Estimated by a model fitted to DFT

According to estimated r2SCAN+rVV10, MgAu(100) [Pm-3m] on CoCr2O4(110) [Fd-3m] (remark: this method failed a lab check: work of separation) has a W_sep of 2.3 J/m^2.
At the estimated r2SCAN+rVV10 level, KBr(100) [Fm-3m] on P(010) [Cmce] shows a W_sep of 0.25 J/m^2.
According to estimated r2SCAN+rVV10, Mn2Au(001) [I4/mmm] on HfGeO4(103) [I41/a] (remark: this method failed a lab check: work of separation) has a W_sep of 2.49 J/m^2.
At the estimated r2SCAN+rVV10 level, Pbcn W2C(010) on P-3m1 SrZn2P2(0001) (remark: this method failed a lab check: work of separation) shows a W_sep of 2.63 J/m^2.